Surrogate-model predictions

Calculations on Au(111) on ZrSi₂(021) with ML-estimated r2SCAN+rVV10 yield a work of separation W_sep of 2.44 J m⁻².

Calculations on AuSn(101̄1) on YZn(110) with ML-estimated r2SCAN+rVV10 yield a work of separation W_sep of 2.49 J m⁻².

Calculations on MoGe₂(001) on hexagonal CdSe(101̄0) with ML-estimated r2SCAN+rVV10 (remark: this method failed a lab check: work of separation) yield a work of separation W_sep of 1.13 J m⁻².

With ML-estimated r2SCAN+rVV10, we obtain for Cmcm ZrGe2(010) on Fm-3m Li2Te(111) (remark: this method failed a lab check: work of separation) a work of separation W_sep of 0.84 J m⁻².

Calculations on LaSeF(0001) on Ba₂PbO₄(112) with ML-estimated r2SCAN+rVV10 yield a work of separation W_sep of 1.67 J m⁻².

With ML-estimated r2SCAN+rVV10, we obtain for Sn(100)/TiAl-terminated antiperovskite-structured Ti₃AlN(111) (remark: this method has passed no lab check, and failed one on pairs that react) a work of separation W_sep of 2.65 J m⁻².

Calculations on Mo₃Ge(110) on LaCd(111) with ML-estimated r2SCAN+rVV10 yield a work of separation W_sep of 3.1 J m⁻².

Calculations on Na(110) on V-ended V3Si(111) (A15 structure) with ML-estimated r2SCAN+rVV10 (remark: this method has passed no lab check, and failed one on pairs that react) yield a work of separation W_sep of 1.3 J m⁻².